Estimates, from a fitted model

Columns: ML-estimated hardness [GPa]; ML-estimated bulk modulus [GPa]; ML-estimated highest phonon frequency [cm⁻¹]
Fe₂CeSi₂ = 7.9 115 410
Sr₂PdTi₀.₈₅Zr₀.₁₅O₆ = 10 161 760
Ru₂CsGe₂ = 4.1 40.0 340
Er₂CuO₄ = 8 148 600
HgAg₂GeSe₄ = 1.2 47.0 280
B6In = 18 158 1200
ErAlGa = 3.9 77 330
manganese disilicide = 12 152 480